# A fitted model's guesses for materials that may not exist (not first-principles results)

Q: What does ML-r2SCAN+rVV10 give for TlHg3Cd3GeAs3Se12 (space group R3) (temperature: 300)?
A: The average lattice thermal conductivity κL at 300 K without isotope scattering (Boltzmann transport equation, r2SCAN) is 0.256 W/m-K.